Surrogate-model predictions

{"formula": "Pnma CaSnO3 (001) on a P4mm BaTiO3 (110) substrate", "xc": "estimated r2SCAN+rVV10", "interface separation energy [J/m^2]": 2.85}